Ti3TeO8 [Pm, No. 6] by ML-r2SCAN+U => modulus of rigidity 42.8 GPa
Co2Pt [I4/m, No. 87] by ML-DFT-r2SCAN => modulus of rigidity 89 GPa
Y10NiGe5C3 [Cmcm, No. 63] by ML-DFT-r2SCAN => modulus of rigidity 54 GPa
BiCrB14Se24 [C2/c, No. 15] by ML-r2SCAN+rVV10 => modulus of rigidity 20.2 GPa
Ba2SiTe4 [P2_1, No. 4] by ML-DFT-r2SCAN => modulus of rigidity 10.5 GPa
LiMnAsO4 [Cmcm] by ML-DFT-r2SCAN => modulus of rigidity 46.2 GPa
Tb2Ti3Ge4 [Pnma, No. 62] by ML-DFT-r2SCAN => modulus of rigidity 72 GPa
InGe7 [P-43m, No. 215] by ML-r2SCAN+rVV10 => modulus of rigidity 34.4 GPa
BaSrGd2O4 [P4mm, No. 99] by ML-DFT-r2SCAN => modulus of rigidity 51 GPa
NbW2Te2Se4 [R32, No. 155] by ML-r2SCAN+rVV10 => modulus of rigidity 30.1 GPa
ZrNi4As2 [P4_2/mnm, No. 136] by ML-DFT-r2SCAN => modulus of rigidity 71 GPa
Y8SiAs3Te4 [Immm, No. 71] by ML-r2SCAN+rVV10 => modulus of rigidity 46.7 GPa
Sb3AsSe6 [Pnna, No. 52] by ML-DFT-r2SCAN => modulus of rigidity 9.6 GPa
NiPb3 [I4/mmm, No. 139] by ML-DFT-PBEsol => modulus of rigidity 16.2 GPa
CoTaS4 [Pmn2_1, No. 31] by ML-r2SCAN+rVV10 => modulus of rigidity 27.0 GPa
Al6In3Co2Ru4 [C2/m, No. 12] by ML-DFT-PBEsol => modulus of rigidity 80 GPa
CdMnO2 [C2/m, No. 12] by ML-r2SCAN+U+rVV10 => modulus of rigidity 51 GPa
LaCo6Ge4 [P-6m2, No. 187] by ML-DFT-r2SCAN => modulus of rigidity 75 GPa
Mg2Cu6Si3Ag4Pt2 [P63/mmc] by ML-DFT-r2SCAN => modulus of rigidity 42.5 GPa
TaNb3Se8Br8 [P1, No. 1] by ML-r2SCAN+rVV10 => modulus of rigidity 10.5 GPa
Ni5AuGa4 [P4/mmm, No. 123] by ML-DFT-r2SCAN => modulus of rigidity 46.5 GPa
Pb2TmSbO6 [C2/c, No. 15] by ML-DFT-r2SCAN => modulus of rigidity 65 GPa
AcGeBO5 [R-3, No. 148] by ML-r2SCAN+rVV10 => modulus of rigidity 67 GPa
CaYCuS3 [P2_1/m, No. 11] by ML-r2SCAN+D4 => modulus of rigidity 33.0 GPa